Surrogate-model predictions

beta-Si3N4, tin–boron complex (Sn_{Si}–B_{Si}) | ML-estimated HSE06 | pairing energy for (B_{Si}-Sn_{Si})′′′ from B_{Si}′ + Sn_{Si}′′ (energy cost of separating the pair): -0.59 eV